Machine-learning estimates, not calculations

a cubic HoTl(110)/trigonal La2O3(01-11) junction was studied in ML-estimated r2SCAN+rVV10 (remark: this method failed a lab check: work of separation), where its interface separation energy equals 1.4 J/m^2.
Within ML-estimated r2SCAN+rVV10, a hexagonal MoC(10-11)/tetragonal Hf3Te2(001) junction is found to have an interface separation energy of 1.2 J/m^2.
a cubic Nb3Ge(111)/cubic Li(111) junction was studied in ML-estimated r2SCAN+rVV10, where its interface separation energy equals 2.1 J/m^2.
a hexagonal Sr(10-11)/tetragonal Gd2BiO2(001) junction was studied in ML-estimated r2SCAN+rVV10, where its interface separation energy equals 2.1 J/m^2.
Within ML-estimated r2SCAN+rVV10, Fm-3m Cs2TeCl6(111) on P21/m PbTi3O7(001) is found to have an interface separation energy of 0.5 J/m^2.
an orthorhombic ZrSi(010)/rhombohedral La4Ti3O12(10-14) junction was studied in ML-estimated r2SCAN+rVV10 (remark: this method failed a lab check: work of separation), where its interface separation energy equals 1.2 J/m^2.
Within ML-estimated r2SCAN+rVV10, C2/m Sr2Ru3O10(10-1) on Pm-3m BaNbO3(100) is found to have an interface separation energy of 3.5 J/m^2.
Within ML-estimated r2SCAN+rVV10, a tetragonal V3S(110)/trigonal CaCd2Sb2(0001) junction (remark: this method failed a lab check: work of separation) is found to have an interface separation energy of 1.3 J/m^2.
a rhombohedral Ni3Se2(10-11)/cubic PdAs2(100) junction was studied in ML-estimated r2SCAN+rVV10, where its interface separation energy equals 1.6 J/m^2.
Within ML-estimated r2SCAN+rVV10, P6/mmm TaB2(10-11) on P63/mmc Mg(10-10) is found to have an interface separation energy of 1.8 J/m^2.
Within ML-estimated r2SCAN+rVV10, a hexagonal ScB2(0001)/tetragonal Fe2B(101) junction is found to have an interface separation energy of 4.9 J/m^2.
Within ML-estimated r2SCAN+rVV10, a cubic ScB12(110)/tetragonal ZnF2(100) junction (remark: this method failed a lab check: work of separation) is found to have an interface separation energy of 2.1 J/m^2.